Approximate values: calculated results with some random noise added.

In the approximate HSE description of B on C's site next to a vacancy of Si in 3C-SiC (F-43m) (remark: B_C–v_Si(+1) can rearrange into a lower defect; B_C–v_Si(0) can rearrange into a lower defect), the donor ionization energy (0/1+) is about 2.21 eV.
Here the metastable acceptor ionization energy (1-/0) for an oxygen monovacancy adjacent to a calcium-for-gallium substitution in monoclinic gallium(III) oxide is given by approximate r²SCAN as about 1.8 eV.
Note on V(Y)-mediated Hf(Y) diffusion in bixbyite yttria (q = -2): highest transition-state energy among solute hops with approximate r²SCAN is 3.49 eV.
Approximate HSE06 + SOC band offset CBM(second layer) − CBM(first layer) for the GaSb/MgS₀.₂₅Te₀.₇₅ heterojunction (substrate: GaSb(110)) (remark: this method failed a lab check: barrier for electrons): about 0.69 eV.
At the approximate r2SCAN+rVV10 with HSE06 band edges level, the band offset VBM(bottom layer) − VBM(top layer) for the 2D heterostructure HfSeS/ZrSSe (remark: this method failed a lab check: barrier for holes) is about 0.0 eV.
What does approximate r²SCAN give for the pairing energy for V(Zr)⁴⁻ + Hᵢ¹⁺ → (V(Zr)-Hᵢ)³⁻ (> 0 is attractive) of the hydrogen interstitial adjacent to a zirconium monovacancy in monoclinic zirconium dioxide (P2₁/c, #14) (remark: v_Zr can rearrange into a lower defect)? 2.24 eV.
